Estimated by a model fitted to DFT

crystal  theory  remark  result
Fm-3m Ca(111) on Fd-3m MgCu2(110)  estimated r2SCAN+rVV10  -  work of separation per unit area 2.17 J/m²
face-centered cubic Al (110)/cubic Pd₃Sn (111)  estimated r2SCAN+rVV10  -  work of separation per unit area 2.78 J/m²
Fd-3m Bi2Ru2O7(111) on P63/mmc GaS(0001)  estimated r2SCAN+rVV10  this method failed a lab check: work of separation  work of separation per unit area 0.62 J/m²
C2/m NbAs2(20-1) on P63/mmc Sc2O2S(0001)  estimated r2SCAN+rVV10  this method failed a lab check: work of separation  work of separation per unit area 0.62 J/m²
cubic CdF₂ (111)/hexagonal ZnO (0001)A  estimated r2SCAN+rVV10  -  work of separation per unit area 1.48 J/m²
monoclinic BiO₂ (100)/cubic RbAu (110)  estimated r2SCAN+rVV10  -  work of separation per unit area 1.24 J/m²
Pd (111) in contact with ZnF₂ (110)  estimated r2SCAN+rVV10  this method failed a lab check: a work of adhesion's change between two substrates  interface separation energy 0.77 J/m²
orthorhombic InS (010)/α-NaFeO2-type KBiS₂ (10-14)  estimated r2SCAN+rVV10  -  work of separation per unit area 0.91 J/m²